Approximate values from a learned model for materials that may not exist (not calculations)

| Formula | Symmetry | System | Theory | Remark | Result |
|---|---|---|---|---|---|
| monolayer PtTe2 supported on TaC (100) | - | - | ML-r2SCAN+rVV10 with HSE06 band edges | this method failed a lab check | n-SBH 0.53 eV |
| Y2Ni9Zn16 | I41/amd | - | ML-r²SCAN | - | formation energy per atom -0.30 eV per atom |
| Ca(111) on SiO2(111) (α-cristobalite structure) | - | - | ML-r2SCAN+rVV10 with HSE06 band edges | - | n-SBH 2.69 eV |
| tetragonal Ag8Cd | #139 | - | ML-r²SCAN | - | compression modulus 100 GPa |
| Sm on top of c-BN (001) | - | - | ML-r²SCAN | - | interfacial energy γ 1.49 J/m^2 |
| monoclinic BaTeO4 | #13 | at 300 K | ML-r²SCAN | - | lattice thermal conductivity κl in the absence of isotopic disorder 3.3 W/mK |
| NbRu (110) grown on MgAu (110) | - | - | ML-r2SCAN+rVV10 | this method failed a lab check | interfacial work of separation 3.02 J/m^2 |
| crystalline W3Au on top of amorphous Al2O3, with 7 O/nm² at the interface | - | - | ML-r²SCAN | a learned potential made the glass | work per unit area to separate the interface without relaxation 1.70 J/m^2 |
| Ir (001)/CaF2 (111) | - | - | ML-r2SCAN+rVV10 | this method failed a lab check | interfacial work of separation 0.55 J/m^2 |
| rhombohedral NiPd3N | #166 | - | ML-r²SCAN | - | estimated bandgap energy 0.00 eV |
| rhombohedral NdIn3(BO3)4 | #155 | - | ML-HSE | - | electronic contribution to the dielectric constant 3.24 |
| TiO2 (101) [I4_1/amd]/Ca2Nb2O7 (110) interface | - | - | ML-r2SCAN+rVV10 with HSE06 band edges | - | valence band offset Ev(TiO2) − Ev(Ca2Nb2O7) -1.46 eV |
| tetragonal La9Sn4Bi3Au4S28 | #100 | - | ML-r²SCAN | - | static dielectric constant 19.1 |
| cubic Pt | #225 | Ag as a dilute alloying solute | ML-r²SCAN | - | dissolution energy from the elemental solute 0.06 eV |
| trigonal MoOs3Al2 | #164 | - | ML-r2SCAN+rVV10 | - | estimated bandgap energy 0.00 eV |
| monolayer PtSe2 supported on RuAl (110) | - | - | ML-r2SCAN+rVV10 | - | energy per unit area to separate the interface into unrelaxed slabs 1.81 J/m^2 |